Estimates for ideal, clean interfaces

Pt₃Ge₂(100)/La₂SiO₅(100) junction by estimated r2SCAN+rVV10 (remark: this method failed a lab check: work of separation) -> work of separation 1.23 J/m²
CaMg₂Bi₂(0001)/TlI(010) junction by estimated r2SCAN+rVV10 -> work of separation 0.41 J/m²
Fm-3m TaN(100) on P42/mnm IrO2(101) by estimated r2SCAN+rVV10 -> work of separation 4.19 J/m²
ZrSiS(001)/YH₂(111) junction by estimated r2SCAN+rVV10 -> work of separation 1.24 J/m²
Pt₂Te₃(0001)/Na(100) junction by estimated r2SCAN+rVV10 -> work of separation 0.78 J/m²
P4/mmm FePt(101) on R-3m KErS2(0001) by estimated r2SCAN+rVV10 (remark: this method failed a lab check: work of separation) -> work of separation 0.41 J/m²
Ta₅B₆(010)/HfSi(001) junction by estimated r2SCAN+rVV10 -> work of separation 3.75 J/m²
HfRu(110)/TiCoSb(110) junction by estimated r2SCAN+rVV10 (remark: this method failed a lab check: work of separation) -> work of separation 3.63 J/m²
cubic GeTe(110)/KI(110) junction by estimated r2SCAN+rVV10 -> work of separation 0.26 J/m²
LaSe(100)/Ti₄O₅(001) junction by estimated r2SCAN+rVV10 -> work of separation 1.16 J/m²
SiGe(110)/K₂O(111) junction by estimated r2SCAN+rVV10 -> work of separation 0.46 J/m²
Fm-3m Co2MnGa(100) on Pnma CoB(210) by estimated r2SCAN+rVV10 -> work of separation 4.91 J/m²
Fm-3m KI(100) on I41/a AgTcO4(101) by estimated r2SCAN+rVV10 -> work of separation 0.48 J/m²
Ba₂ZnN₂(101)/SrMg₂N₂(0001) junction by estimated r2SCAN+rVV10 -> work of separation 0.78 J/m²
W₂B(001)/Pd₃Te₂(010) junction by estimated r2SCAN+rVV10 -> work of separation 3.86 J/m²
HoMg(100)/MgO(100) junction by estimated r2SCAN+rVV10 (remark: this method failed a lab check: work of separation) -> work of separation 0.87 J/m²